compound & space group & theory & result \\
\hline
Zr6AlV5Mo4Au2 & R3m & ML-r2SCAN, quasi-harmonic to first order & mean linear thermal expansion at 300 K by r2SCAN 7.0 10⁻⁶/K \\
orthorhombic YFO & Pnma & ML-r2SCAN, quasi-harmonic to first order & mean linear thermal expansion at 300 K by r2SCAN 8.3 10⁻⁶/K \\
orthorhombic Hf1 Mn1 Rh2 & Cmcm & ML-r2SCAN, quasi-harmonic to first order & mean linear thermal expansion at 300 K by r2SCAN 8.7 10⁻⁶/K \\
monoclinic Ga2 N3 Si1 & C2/m & ML-r2SCAN meta-GGA & mean linear thermal expansion at 300 K 3.9 ppm/K \\